| Crystal | Space group | System | Method | Remark | Result |
|---|---|---|---|---|---|
| C2H6N8O5 | P-1 | (1-20) surface plane, from the bulk band edges | ML-HSE06 | - | E_vac − E_VBM 7.71 eV |
| W(110)/YVO4(100) interface | - | - | ML-r²SCAN+rVV10 with HSE06 band edges | - | n-type barrier height 0.39 eV |
| CrGe2MoPt | Pmc21 | - | ML-r2SCAN | - | plasma energy 2.33 eV |
| barium cadmium oxide Ba2CdO | R-3m | (10-14) surface plane | ML-r2SCAN | - | work function φ 2.21 eV |
| Na2Se(111) (Fm-3m)/AgAlSe2(101) (I-42d) stack | - | - | ML-r²SCAN+rVV10 with HSE06 band edges | - | ΔE_v (Na2Se relative to AgAlSe2) 0.08 eV |
| MgSiAs2(001) (I-42d)/InSe(0001) (R3m) stack | - | - | ML-r²SCAN+rVV10 with HSE06 band edges | - | ΔE_v (MgSiAs2 relative to InSe) 0.16 eV |
| amorphous Si0.8B0.2O1.9 on Ge7Sn | - | - | ML-r²SCAN with hybrid band edges | a learned potential made the glass; this method failed a lab check | conduction band offset (CBO, Si0.8B0.2O1.9 relative to Ge7Sn) 4.69 eV |
| calcium titanium oxide Ca6TiO8 | Fm-3m | - | ML-r2SCAN | - | effective hole mass 2.61 m₀ |
| Rb3Al6Zn36Ru2Au | P3m1 | - | ML-r²SCAN+rVV10 | - | compression modulus 68 GPa |
| Cs4Ti15C2N6O13 | P4/n | (100) surface plane | ML-r²SCAN+rVV10 | - | E_surf 0.51 J/m² |
| Tl2Co(GeO3)2 | P2_1/c | - | ML-r2SCAN | - | effective hole mass 11.1 m₀ |
| MgHf5Ga3 intermetallic | P6_3/mcm | (10-10) surface plane | an ML model of the study of adsorption in HSE06 (starting from r²SCAN+rVV10's structures) | - | E_ads(H) from HSE06 -1.31 eV |
| Ti3GeC | C2/m | - | ML-r2SCAN | - | mean linear CTE at 300 K 7.1 ×10⁻⁶ K⁻¹ |
| Sr2Ca2Be3(SO4)F12 | P-4 | - | ML-r²SCAN+rVV10 | - | estimated bandgap energy 7.40 eV |
| NaCa4(BO3)3 | Ama2 | - | ML-r2SCAN | without LO-TO splitting | highest-frequency Γ mode without LO–TO splitting 1324 cm^-1 |
| amorphous P2O5-MgO-SiO2 (37 mol% P2O5 and 12.3 mol% SiO2, balance MgO) | - | - | ML-HSE06 | a learned potential made the glass | estimated band gap (tail states included) 5.71 eV |
| Cu2GeO4 | I4_1/amd | - | ML-r²SCAN, quasi-harmonic to first order | - | average linear CTE at 300 K (r2SCAN) 8.5 ×10⁻⁶ K⁻¹ |
| amorphous Si47Sc43Ta6La4 oxide | - | - | an ML model of a learned potential | - | mass density 3.45 g/cc |
| LaInZn2Al | Imm2 | - | ML-r2SCAN | - | plasma energy 4.39 eV |
| β-Al1.5In0.25Ga0.25O3/β-Al0.75Ga1.25O3 on β-Al0.5Ga1.5O3(001) | - | - | an ML model of a dielectric-dependent hybrid+SOC | this method failed a lab check | ΔE_c (β-Al0.75Ga1.25O3 relative to β-Al1.5In0.25Ga0.25O3) -0.22 eV |
| amorphous Ge25Sb19Se31S25 | - | - | ML-r²SCAN+rVV10 | a learned potential made the glass | tensile modulus 22.1 GPa |
| calcium rhodium phosphide CaRh2P2 | P3_221 | - | ML-r2SCAN | - | modulus of rigidity 51 GPa |
| cesium copper zirconium fluoride Cs2Cu3ZrF12 | P4/mbm | at 300 kelvin | ML-r2SCAN | - | isotopically pure lattice thermal conductivity 0.97 W/m·K |
| PaPuO5 | P21 | - | ML-r2SCAN | - | estimated bandgap energy 0.92 eV |
| yttrium iridium germanide Y3IrGe2 | Pnma | - | ML-PBEsol | - | compression modulus 86 GPa |
| C9H7BrO2 | P1 | - | ML-r2SCAN | - | static dielectric constant ε_0 3.97 |
| barium zinc tin oxide Ba3Zn3SnO8 | P4_2/ncm | - | ML-r2SCAN | - | static dielectric constant ε_0 17.1 |
| magnesium manganese telluride Mg3MnTe4 | P-43m | - | ML-r²SCAN+rVV10 | - | m_e* 1.51 m₀ |
| BaCa6 intermetallic | C2/m | - | ML-r2SCAN | - | compression modulus 14.8 GPa |
| CaZn | I4/mmm | - | ML-r2SCAN | - | plasma energy 5.42 eV |
| NaSr4Ga2B8O18Br3 | P4_2nm | - | ML-r2SCAN | - | electronic dielectric permittivity ε_el (r2SCAN meta-GGA) 2.84 |
| single-layer SnS/Zr(10-10) | - | - | ML-r²SCAN+rVV10 | - | unrelaxed W_sep 4.87 J/m² |